formula & space group & system & theory & result \\
\hline
tetragonal Fe14 Ga3 Rh9 Zn7 & I4/mmm, #139 & - & ML-r2SCAN meta-GGA & ρλ product along the best axis 14.3 ×10⁻¹⁶ Ω m² \\
monoclinic C1 Ta1 Ti1 & C2/m, #12 & - & ML-r2SCAN meta-GGA & sound velocity v_T (shear mode) 3.32 km/s \\
BaCaS2 & P4/n & at 300 K & ML-r2SCAN+rVV10 & lattice thermal diffusivity α_L 2.10 mm²/s \\
tetragonal In1 Ir1 Pt6 & P4/mmm, #123 & - & ML-r2SCAN meta-GGA & visible light transmission (VLT) through a 10 nm film 15.7 % \\
tetragonal O6 Sn1 Ta2 & P4, #75 & - & ML-r2SCAN meta-GGA & spacing of the two lowest CBs 0.05 eV \\
monoclinic P1 Se3 Ti3 & P2_1/m, #11 & - & ML-r2SCAN meta-GGA & absorptive part of the interband relative permittivity at 3 eV 9.0 \\
triclinic B4 O9 Y2 & P-1, #2 & - & ML-DD-r2SCANH with spin-orbit coupling & excess of the smallest direct bandgap over the fundamental bandgap at the DD-r2SCANH level 0.073 eV \\
monoclinic C18H14N2O & C2/c, #15 & - & ML-r2SCAN meta-GGA & predicted slope of the minimum direct gap vs. ln(V/V_0) 0.91 eV \\